Estimates for ideal, clean interfaces

{"formula": "zinc aluminate (100) (Fd-3m) on an antimony selenide (100) (Pnma) substrate", "xc": "surrogate r2SCAN+rVV10", "separation work [J/m2]": 0.62}
{"formula": "ruthenium (0001) (P63/mmc) on a tungsten disilicide (101) (I4/mmm) substrate", "xc": "surrogate r2SCAN+rVV10", "separation work [J/m2]": 4.74}
{"formula": "Ti2InN (0001) (P63/mmc) on a calcium fluoride (110) (Fm-3m) substrate", "xc": "surrogate r2SCAN+rVV10", "remark": "this method failed a lab check: work of separation", "separation work [J/m2]": 0.82}
{"formula": "Pnma LaRhO3(100) on R3c BiFeO3(11-20)", "xc": "surrogate r2SCAN+rVV10", "separation work [J/m2]": 3.08}
{"formula": "Sn(100) on Pt-ended PtCoO2(0001) (delafossite structure)", "xc": "surrogate r2SCAN+rVV10", "remark": "this method has passed no lab check, and failed one on pairs that react", "ideal work of separation (W_sep) [J/m2]": 4.09}
{"formula": "titanium diselenide (0001) (P-3m1) on a palladium monotelluride (0001) (P63/mmc) substrate", "xc": "surrogate r2SCAN+rVV10", "separation work [J/m2]": 0.81}
{"formula": "PdGa (111) (P213) on a Nb4O5 (201) (P42/nmc) substrate", "xc": "surrogate r2SCAN+rVV10", "separation work [J/m2]": 2.01}
{"formula": "potassium selenide (111) (Fm-3m) on a MgB9N (0001) (R-3m) substrate", "xc": "surrogate r2SCAN+rVV10", "separation work [J/m2]": 0.98}
{"formula": "scandium trialuminide (110) (Pm-3m) on a chromium dioxide (110) (P42/mnm) substrate", "xc": "surrogate r2SCAN+rVV10", "separation work [J/m2]": 3.62}
{"formula": "rhodium (111) (Fm-3m) on a germanium nitride (10-10) (P31c) substrate", "xc": "surrogate r2SCAN+rVV10", "remark": "this method failed a lab check: work of separation", "separation work [J/m2]": 2.38}
{"formula": "PtSn (10-10) (P63/mmc) on a cadmium chloride (0001) (R-3m) substrate", "xc": "surrogate r2SCAN+rVV10", "remark": "this method failed a lab check: work of separation", "separation work [J/m2]": 0.27}
{"formula": "MgPd (110) (Pm-3m) on a Zr5Ge3 (10-10) (P63/mcm) substrate", "xc": "surrogate r2SCAN+rVV10", "separation work [J/m2]": 2.99}
{"formula": "I4/mcm Ta2Si(112) on R-3m GeSb2Te4(0001)", "xc": "surrogate r2SCAN+rVV10", "remark": "this method failed a lab check: work of separation", "separation work [J/m2]": 2.07}
{"formula": "Nb3Au (110) (Pm-3n) on an AlInAs2 (112) (P-4m2) [zincblende (110)] substrate", "xc": "surrogate r2SCAN+rVV10", "remark": "this method failed a lab check: work of separation", "separation work [J/m2]": 2.87}
{"formula": "tantalum digermanide (10-10) (P6222) on a Ca3SnO (110) (Pm-3m) substrate", "xc": "surrogate r2SCAN+rVV10", "remark": "this method failed a lab check: work of separation", "separation work [J/m2]": 2.1}
{"formula": "Ir3Ge7 (100) (Im-3m) on a rubidium azide (112) (I4/mcm) substrate", "xc": "surrogate r2SCAN+rVV10", "remark": "this method failed a lab check: work of separation", "separation work [J/m2]": 0.44}